Surrogate-model predictions

compound & space group & system & method & result \\
\hline
monoclinic HfO2 & P21/c & interstitial Co as a nearest neighbour of the Be-on-Hf substitution & surrogate HSE06 & defect-pair binding energy for Be_Hf(-2) + Co_i(+1) → Be_Hf–Co_i(-1) 1.76 eV \\
wurtzite GaN & - & complex of Mo occupying one Ga site and Mg occupying one Ga site at nearest-neighbour separation & estimated HSE06 & binding energy of the pair in charge state 0 0.56 eV \\